Machine-learning estimates, not calculations

{"formula": "HfGeO4(001) (I4_1/a)/Li2ZrF6(10-10) (P-31m) interface", "xc": "ML-predicted r2SCAN+rVV10", "work of separation [J/m2]": 1.2}
{"formula": "LaSe(100) (Fm-3m)/Mo2C(101) (Pbcn) interface", "xc": "ML-predicted r2SCAN+rVV10", "work of separation [J/m2]": 2.11}
{"formula": "Fe2B(101) (I4/mcm)/Ru5Si3(010) (Pbam) interface", "xc": "ML-predicted r2SCAN+rVV10", "work of separation [J/m2]": 4.51}
{"formula": "Rh2P(100) (Fm-3m)/CuS2(110) (Pa-3) interface", "xc": "ML-predicted r2SCAN+rVV10", "work of separation [J/m2]": 3.52}
{"formula": "Fm-3m ScSb(100) on Pmmn Cu3Al(021)", "xc": "ML-predicted r2SCAN+rVV10", "work of separation [J/m2]": 1.76}
{"formula": "V3Si(100) (Pm-3n)/Pt(110) (Fm-3m) interface", "xc": "ML-predicted r2SCAN+rVV10", "work of separation [J/m2]": 5.94}
{"formula": "LuRh2(111) (Fd-3m)/Fe(111) (Im-3m) interface", "xc": "ML-predicted r2SCAN+rVV10", "work of separation [J/m2]": 3.6}
{"formula": "Fm-3m Co(100) on Pm-3m ZrRh3(100)", "xc": "ML-predicted r2SCAN+rVV10", "work of separation [J/m2]": 4.29}
{"formula": "Ti3Ge(101) (I-4)/Ba3SiO5(110) (I4/mcm) interface", "xc": "ML-predicted r2SCAN+rVV10", "remark": "this method failed a lab check: work of separation", "work of separation [J/m2]": 2.11}
{"formula": "R-3m RbSmO2(10-11) on Fm-3m ThO2(111)", "xc": "ML-predicted r2SCAN+rVV10", "work of separation [J/m2]": 0.34}
{"formula": "Ru7B3(10-10) (P6_3mc)/RbSmO2(10-14) (R-3m) interface", "xc": "ML-predicted r2SCAN+rVV10", "remark": "this method failed a lab check: work of separation", "work of separation [J/m2]": 1.71}
{"formula": "LaRh2(111) (Fd-3m)/CaHCl(001) (P4/nmm) interface", "xc": "ML-predicted r2SCAN+rVV10", "remark": "this method failed a lab check: work of separation", "work of separation [J/m2]": 0.5}
{"formula": "ZnSe(110) (F-43m)/Rb2O(110) (Fm-3m) interface", "xc": "ML-predicted r2SCAN+rVV10", "work of separation [J/m2]": 0.42}
{"formula": "Pm-3m ZrRu(110) on Fm-3m CeO2(110)", "xc": "ML-predicted r2SCAN+rVV10", "remark": "this method failed a lab check: work of separation", "work of separation [J/m2]": 2.54}
{"formula": "NdAlO3(10-14) (R-3c)/CaNb2O6(010) (Pbcn) interface", "xc": "ML-predicted r2SCAN+rVV10", "work of separation [J/m2]": 2.04}
{"formula": "PdCu3(100) (Pm-3m)/ZrSi2(010) (Cmcm) interface", "xc": "ML-predicted r2SCAN+rVV10", "work of separation [J/m2]": 4.36}